Estimates for ideal, clean interfaces

## I4/mcm TiSb2(101) on Fm-3m Co2MnSi(110)
surrogate r2SCAN+rVV10 results
W_sep: 2.51 J/m^2

## hexagonal aluminum diboride (10-12) with a body-centered cubic niobium(100) overlayer
surrogate r2SCAN+rVV10 results
W_sep: 4.17 J/m^2

## orthorhombic disilicon dinitride oxide (110) with an A15 tungsten(110) overlayer
surrogate r2SCAN+rVV10 results
remark: this method failed a lab check: work of separation
W_sep: 2.72 J/m^2

## tetragonal tribarium silicate (112) with an orthorhombic dicalcium silicide (011) overlayer
surrogate r2SCAN+rVV10 results
W_sep: 1.58 J/m^2

## B3 beryllium telluride (110) with a rhombohedral copper aluminum oxide (01-12) overlayer
surrogate r2SCAN+rVV10 results
W_sep: 0.46 J/m^2

## Pm-3m RuAl(100) on P-3m1 CaMg2Sb2(10-11)
surrogate r2SCAN+rVV10 results
remark: this method failed a lab check: work of separation
W_sep: 2.55 J/m^2

## Fm-3m LaMg3(100) on P63mc GaN(11-20)
surrogate r2SCAN+rVV10 results
remark: this method failed a lab check: work of separation
W_sep: 2.58 J/m^2

## Pm-3m PrCd(111) on Pnma GdGaO3(110)
surrogate r2SCAN+rVV10 results
remark: this method failed a lab check: work of separation
W_sep: 1.93 J/m^2